Machine-learning estimates for materials that may not exist (not simulated directly).

ML-r2SCAN gives tetragonal V2RuCu9 (P4/mmm) an elastic stiffness constant C13 of 147 GPa.

ML-r2SCAN gives LaPdPtB2 (I-4m2) an elastic stiffness constant C13 of 116 GPa.

ML-r²SCAN+U predicts that monoclinic Pd2Ti3O8 (C2/m) has an elastic stiffness constant C13 of 116 GPa.

ML-r²SCAN+rVV10 gives tetragonal magnesium indium selenide (I-42m) an elastic stiffness constant C13 of 28 GPa.

ML-r2SCAN predicts that orthorhombic As2AuZn (Cmcm) has an elastic stiffness constant C13 of 61 GPa.

ML-r²SCAN and HSE06 predicts that rhombohedral SrLa2O3S (R3m) has an elastic stiffness constant C13 of 56 GPa.

ML-r2SCAN gives monoclinic AgSn2Ni4 (C2/m) an elastic stiffness constant C13 of 100 GPa.

ML-r2SCAN gives tetragonal Hf9ZrTaSbC7 (I4/mmm) an elastic stiffness constant C13 of 89 GPa.